Neural-network predictions for known or invented materials (not simulated directly)

When the NaI(100)/TlI(010) interface is calculated with ML-r²SCAN+rVV10 (remark: this method failed a lab check), the work of separation per unit area is 0.3 J/m².
When the BAs(110)/IrP3(110) interface is calculated with ML-r²SCAN+rVV10 (remark: this method failed a lab check), the work of separation per unit area is 1.8 J/m².
We ran ML-r²SCAN+rVV10 on the Na2O(111)/InGaAs2(100) [zincblende (110)] interface (remark: this method failed a lab check) and found that its work of separation per unit area is 0.4 J/m².
We ran ML-r²SCAN+rVV10 on the Pt3Ge(112)/NbO(100) interface (remark: this method failed a lab check) and found that its work of separation per unit area is 4.5 J/m².